Machine-learning estimates, not calculations

Im-3m Na(110) on Fm-3m Rh(111) was studied in ML-r²SCAN+rVV10, where its separation work equals 1.63 J/m2.

Within ML-r²SCAN+rVV10, fcc Cu(110) grown on orthorhombic SrCaSi(100) (remark: this method failed a lab check: work of separation) is found to have a separation work of 1.97 J/m2.

TiO$_2$(101) [P4$_2$/mnm] grown on rhombohedral KSmS$_2$(0001) was studied in ML-r²SCAN+rVV10, where its separation work equals 0.28 J/m2.

Within ML-r²SCAN+rVV10, tetragonal PaAs$_2$(001) grown on cubic KNiF$_3$(100) (remark: this method failed a lab check: work of separation) is found to have a separation work of 0.94 J/m2.

body-centered cubic Nb(110) grown on hexagonal Li$_3$P(10$\bar{1}$0) was studied in ML-r²SCAN+rVV10 (remark: this method failed a lab check: work of separation), where its separation work equals 1.34 J/m2.

Within ML-r²SCAN+rVV10, cubic HoTl(110) grown on orthorhombic BaI$_2$(001) (remark: this method failed a lab check: work of separation) is found to have a separation work of 0.61 J/m2.

R-3m KPrTe2(10-14) on P41212 TeO2(101) was studied in ML-r²SCAN+rVV10, where its separation work equals 0.77 J/m2.

P63/mmc Os(0001) on P6/mmm AlB2(0001) was studied in ML-r²SCAN+rVV10, where its separation work equals 4.45 J/m2.

rhombohedral LiTaO$_3$(11$\bar{2}$0) grown on thortveitite-type In$_2$Si$_2$O$_7$(010) was studied in ML-r²SCAN+rVV10, where its separation work equals 1.42 J/m2.

Within ML-r²SCAN+rVV10, inverse perovskite Ti$_3$InN(110) grown on cubic CsAu(110) (remark: this method failed a lab check: work of separation) is found to have a separation work of 1.59 J/m2.

Within ML-r²SCAN+rVV10, trigonal Ta$_2$C(01$\bar{1}$1) grown on hexagonal NbSe$_2$(0001) is found to have a separation work of 1.96 J/m2.

Within ML-r²SCAN+rVV10, monoclinic Ni$_3$Sn$_4$(20$\bar{1}$) grown on cubic RuAl(100) is found to have a separation work of 3.9 J/m2.